Estimates from a network trained on simulations for real and hypothetical materials.

[ML-DFT (r2SCAN)] Ca2MgSi2O7(100) (space group P2_1/c, No. 14), from the bulk band edges: electron affinity (EA) = 1.17 eV
[ML-r2SCAN+rVV10] Y3Ta6H13SN2O5 (space group Iba2): atomisation energy per atom = 5.42 eV per atom